Approximate values from a learned model (not first-principles results):

Co8Cu in I4/mmm, #139
functional: ML-r2SCAN meta-GGA
R at λ = 633 nm: 65.9 %

Ba3Co2Sn7 in Cmmm, #65
functional: ML-r2SCAN meta-GGA
R at λ = 633 nm: 52.4 %

Th10Al2BP5 in C2/m, #12
functional: ML-r2SCAN meta-GGA
R at λ = 633 nm: 51.6 %

La2RhPd3Sn4 in P2_1/m, #11
functional: ML-r2SCAN meta-GGA
R at λ = 633 nm: 54.9 %

La5Zn2O in I4/mcm
functional: ML-r2SCAN meta-GGA
R at λ = 633 nm: 65.9 %

Sr14Ta2Nb29Zn7Ga21Pt3 in P-4m2, #115
functional: ML-r2SCAN meta-GGA
R at λ = 633 nm: 53.0 %

YCoCu in P-6m2, #187
functional: ML-r2SCAN meta-GGA
R at λ = 633 nm: 59.7 %

BaCoPt6 in P4/mmm
functional: ML-r2SCAN meta-GGA
R at λ = 633 nm: 63.8 %

TiAgPtCr in F-43m
functional: ML-r2SCAN meta-GGA
R at λ = 633 nm: 53.0 %

Sr2FZn in P4/mmm, #123
functional: ML-r2SCAN meta-GGA
R at λ = 633 nm: 56.1 %

Zr2TaPdN in P4/mmm, #123
functional: ML-r2SCAN meta-GGA
R at λ = 633 nm: 53.4 %

Sc6P3Se2Te in C2/m, #12
functional: ML-r2SCAN meta-GGA
R at λ = 633 nm: 26.9 %

TiAl12Cr2Co9 in P4/mmm, #123
functional: ML-r2SCAN meta-GGA
R at λ = 633 nm: 50.9 %

Mg8Sc4GaCo in P-42m
functional: ML-r2SCAN meta-GGA
R at λ = 633 nm: 63.1 %

BaMn9InAgAu17 in Amm2
functional: ML-r2SCAN meta-GGA
R at λ = 633 nm: 60.8 %

Ti2BaO2 in I4/mmm, #139
functional: ML-r2SCAN meta-GGA
R at λ = 633 nm: 39.2 %

NiMo2Cu in P4mm, #99
functional: ML-r2SCAN meta-GGA
R at λ = 633 nm: 62.6 %

La12Y3In16Au6 in Amm2
functional: ML-r2SCAN meta-GGA
R at λ = 633 nm: 58.1 %

Ni8ZnSn2 in C2/m, #12
functional: ML-r2SCAN meta-GGA
R at λ = 633 nm: 60.6 %

Ti6AuAl in P4/mmm, #123
functional: ML-r2SCAN meta-GGA
R at λ = 633 nm: 59.4 %

RuCu3Al4 in P4/mmm
functional: ML-r2SCAN meta-GGA
R at λ = 633 nm: 62.0 %

Sc4Ru5Au in C2/m, #12
functional: ML-r2SCAN meta-GGA
R at λ = 633 nm: 52.9 %

Tb4Y2Zn2Fe3Cu in Amm2, #38
functional: ML-r2SCAN meta-GGA
R at λ = 633 nm: 56.1 %

SrPtRhZn2 in Imm2, #44
functional: ML-r2SCAN meta-GGA
R at λ = 633 nm: 55.3 %

Ti3Pd3GePt2 in P-62m
functional: ML-r2SCAN meta-GGA
R at λ = 633 nm: 52.9 %

NiSr4ZnGa2 in P4/mmm, #123
functional: ML-r2SCAN meta-GGA
R at λ = 633 nm: 57.5 %

Mg2Au3Al2 in C2/m, #12
functional: ML-r2SCAN meta-GGA
R at λ = 633 nm: 66.3 %

Fe4ReAu2Zn in R-3m, #166
functional: ML-r2SCAN meta-GGA
R at λ = 633 nm: 61.1 %

LaScPd2In4 in Amm2, #38
functional: ML-r2SCAN meta-GGA
R at λ = 633 nm: 55.6 %

Co2PtAl in P4/mmm, #123
functional: ML-r2SCAN meta-GGA
R at λ = 633 nm: 59.8 %

Y3HfGa3Ge9 in Pmm2
functional: ML-r2SCAN meta-GGA
R at λ = 633 nm: 59.0 %

FeZr6Au in P4/mmm
functional: ML-r2SCAN meta-GGA
R at λ = 633 nm: 63.3 %